Rough figures, taken from calculations and perturbed at random.

As for As for Si in plane 5 (site 1, with 4 Si as neighbours) at a contact of amorphous Ti0.50Si0.50 on Si, sample 1, the ΔE_seg (bulk reference) with approximate r2SCAN (VASP, relaxed) comes out at -0.4 eV.
The predicted lowest energy found relative to the nearest-neighbour configuration for defects 4.95 Å apart in charge state 0 for F on O's site next to Li on Zn's site in InGaZnO4 (P2/m, an ordered alloy), using approximate DFT (r2SCAN), is about 0.4 eV.
The approximate DFT (r2SCAN) maximum saddle-point energy of jumps in which the solute moves for Va(Si)-mediated Ge(Si) diffusion in Si (neutral charge state) is 0.74 eV.
System: Ga incorporated on the Al sublattice neighboring Cl incorporated on the O sublattice in sapphire (Al2O3); functional: approximate hybrid DFT (HSE06); pairing energy (isolated defects minus complex) for neutral defects: about 1.12 eV.
[approximate hybrid DFT (HSE06)] The pairing energy (isolated defects minus complex) for Fermi level at the host's own trapped hole's level for Y incorporated on the Hf sublattice neighboring Si incorporated on the Hf sublattice in m-HfO2 (remark: the host may rearrange around Y_Hf(+1)) is about 0.58 eV.
Estimated ΔE_seg per defect for a Σ17(530) grain boundary in Mo with vacancies at both the loose site and the tight site (approximate r2SCAN (Ansatz, on a learned potential's structure, mesh ang: 32)): -2.11 eV.
